# Approximate values from a learned model for possibly hypothetical materials (not first-principles results)

Pt2Cu (P-3m1) by ML-optB86b-vdW -> enthalpy of formation -0.1 eV per atom
Ag₆Hg₃As₄S₁₂ (R3), interstitial H atom, Δμ at the growth limit of lowest defect ΔH_f by ML-r2SCAN with HSE06 band edges (remark: further charges may be stable) -> formation energy for E_F in the middle of the band gap 1.1 eV